Output of a DFT surrogate for known or invented materials

Pd2Ga3Al2 in P3 by ML-r2SCAN → CIELAB lightness L* 82.1
hexagonal Be3Zn2Si in P63/mmc by ML-r2SCAN → CIELAB lightness L* 85.3
monoclinic SrY2HfAs4 in P2/m by ML-r2SCAN → CIELAB lightness L* 67.8
La2Ag3Zn in Pmm2 by ML-r2SCAN → CIELAB lightness L* 83.8
orthorhombic Ba3Pd4In4 in Immm by ML-r2SCAN → CIELAB lightness L* 76.2
tetragonal Y4Ga2N in I4/mmm by ML-r2SCAN → CIELAB lightness L* 73.9
Ti3MoSn2 in Cmmm by ML-r2SCAN → CIELAB lightness L* 78.9
monoclinic Al4Au2Bi5 in P2/m by ML-r2SCAN+rVV10 → CIELAB lightness L* 87.0
CaLa2HfAs4 in P2/m by ML-r2SCAN → CIELAB lightness L* 66.5
hexagonal TaCrGe4 in P6/mmm by ML-r2SCAN → CIELAB lightness L* 79.9
tetragonal ordered Hf0.5Zr2.5Ru2 in P4/mmm by ML-r2SCAN → CIELAB lightness L* 78.3
cubic ZrPdAuIn in F-43m by ML-r2SCAN → CIELAB lightness L* 71.7
orthorhombic Ag2S3 in Immm by ML-r2SCAN+rVV10 → CIELAB lightness L* 61.5
monoclinic La6C2NI3 in C2/m by ML-r2SCAN → CIELAB lightness L* 55.1
triclinic Y12Mg6NiPt9Au4 in P1 by ML-r2SCAN → CIELAB lightness L* 78.8
Be3InCoTc in P3m1 by ML-r2SCAN → CIELAB lightness L* 77.4